Estimated by a model fitted to DFT

ScGe(001) [Cmcm]/Li(100) [Im-3m]; ML-predicted r²SCAN+rVV10; ideal work of separation (W_sep): 1.45 J/m²
PdSb2(111) [Pa-3]/V2GaC(0001) [P63/mmc]; ML-predicted r²SCAN+rVV10; ideal work of separation (W_sep): 3.33 J/m²
Sn(100) [I41/amd]/OsSb2(110) [Pnnm]; ML-predicted r²SCAN+rVV10 (remark: this method failed a lab check: work of separation); ideal work of separation (W_sep): 0.87 J/m²
YScO3(110) [Pnma]/Ca3Ti2O7(110) [Cmc21]; ML-predicted r²SCAN+rVV10; ideal work of separation (W_sep): 2.17 J/m²
ScNi2(111) [Fd-3m]/ZrSiS(001) [P4/nmm]; ML-predicted r²SCAN+rVV10; ideal work of separation (W_sep): 2 J/m²
P63/mmc TaS2(0001) on Fm-3m ZrB12(111); ML-predicted r²SCAN+rVV10; ideal work of separation (W_sep): 1.49 J/m²
P63mc MoN(10-10) on Fm-3m YP(100); ML-predicted r²SCAN+rVV10; ideal work of separation (W_sep): 1.63 J/m²
AlSb(110) [F-43m]/CdSe(110) [F-43m]; ML-predicted r²SCAN+rVV10; ideal work of separation (W_sep): 1.29 J/m²
YMg(100) [Pm-3m]/Si(100) [Fd-3m]; ML-predicted r²SCAN+rVV10 (remark: this method failed a lab check: work of separation); ideal work of separation (W_sep): 4.42 J/m²
V3B2(100) [P4/mbm]/ZrPtGe(101) [Pnma]; ML-predicted r²SCAN+rVV10; ideal work of separation (W_sep): 4.16 J/m²
P63/mmc Ru2B3(10-12) on Pbcn Mo2C(101); ML-predicted r²SCAN+rVV10; ideal work of separation (W_sep): 4.75 J/m²
YTaO4(010) [P2/c]/Ge(110) [Fd-3m]; ML-predicted r²SCAN+rVV10; ideal work of separation (W_sep): 0.44 J/m²